Machine-learning estimates, not calculations

When Cmcm ScSi(111) on P63/mmc Mg(0001) is calculated with ML-predicted r2SCAN+rVV10, the work of separation is 1.56 J/m².